Neural-network predictions:

When TmCuB₅O₁₀ (Ibam, No. 72) is calculated with ML-r2SCAN shifted to the HSE06 gap, the refractive index at long wavelengths is 1.67.
We ran ML-r2SCAN shifted to the HSE06 gap on Al₄(SO₄)Te (P2₁3, No. 198) and found that its refractive index at long wavelengths is 1.98.
We ran ML-r2SCAN shifted to the HSE06 gap+SOC on TlKUO₄ (I4mm, No. 107) and found that its refractive index at long wavelengths is 2.01.
When HgSr₇Te₈ (F4̄3m, No. 216) is calculated with ML-r2SCAN+rVV10 shifted to the HSE06 gap, the refractive index at long wavelengths is 2.30.
We ran ML-r2SCAN+U shifted to the HSE06 gap on CaMn₂(P₂O₇)₂ (P1̄, No. 2) and found that its refractive index at long wavelengths is 1.73.
When SrSbWO6 (P-31c) is calculated with ML-r2SCAN shifted to the HSE06 gap, the refractive index at long wavelengths is 2.13.
We ran ML-r2SCAN+rVV10 shifted to the HSE06 gap on ordered Cs₂K₀.₈Rb₁.₂ThSe₄ (P6̄, No. 174) and found that its refractive index at long wavelengths is 2.07.
We ran ML-r2SCAN+U+rVV10 shifted to the HSE06 gap on Rb₂WCl₄F₂ (Fmmm, No. 69) and found that its refractive index at long wavelengths is 1.75.